Estimates from a network trained on simulations (not simulated directly)

ML-r2SCAN with spin–orbit coupling run on Ca₄Ti₄HfSi₃O₂₀ in P1 finished: r2SCAN band gap with spin-orbit coupling = 3.33 eV